Machine-learning estimates, not calculations

With ML-predicted hybrid DFT (HSE06), we obtain for the Ga_i–Hf_Ga center in GaN a binding energy of the complex for neutral pair from neutral constituents (> 0 is attractive) of 0.65 eV.